# Properties predicted by machine learning for known or invented materials (not simulated directly)

trifluorosulfonium tetrafluoroborate in P2₁3, #198 by ML-r2SCAN => hole mass 32 m_e
Cs₂AgCeI₆ in Fm3̄m, #225 by ML-r2SCAN+U+rVV10 => hole mass 4 m_e
V₁₂Ga₄SbAs₃Se₃₂ in R3m, #160 by ML-r2SCAN => hole mass 6 m_e
Na₄AgCl₅ in Immm, #71 by ML-r2SCAN => hole mass 1.8 m_e